Estimates for ideal, clean interfaces

Within ML-r2SCAN+rVV10, the Nb(110)/LaB6(111) interface (remark: this method has passed no lab check, and failed one on pairs that react) is found to have a work of separation (WoS) of 3.44 J/m^2.

a LaPt2(110)/YZn(100) stack was studied in ML-r2SCAN+rVV10, where its work of interfacial separation equals 3.29 J/m^2.

a WN(10-10)/NiSb2(101) stack was studied in ML-r2SCAN+rVV10, where its work of interfacial separation equals 0.82 J/m^2.

Pnma SrRuO3(010) on P63/mcm Zr5Ge3(10-10) was studied in ML-r2SCAN+rVV10, where its work of interfacial separation equals 4.83 J/m^2.